ML estimates for materials that may not exist (not first-principles results)

[ML-r2SCAN] Y₂IrGa intermetallic [Amm2]: resistivity scaling figure of merit ρλ for the best axis = 12.4 ×10⁻¹⁶ Ω m²
[ML-r2SCAN] Ir5Ni6 [Immm]: resistivity scaling figure of merit ρλ for the best axis = 7.0 ×10⁻¹⁶ Ω m²
[ML-r2SCAN] Y₅Ta₅Zn₄N₃ (yttrium tantalum zinc nitride) [I4/mmm]: resistivity scaling figure of merit ρλ for the best axis = 19.7 ×10⁻¹⁶ Ω m²
[ML-r2SCAN] Ag₈Pt₂In intermetallic [Pm]: resistivity scaling figure of merit ρλ for the best axis = 11.5 ×10⁻¹⁶ Ω m²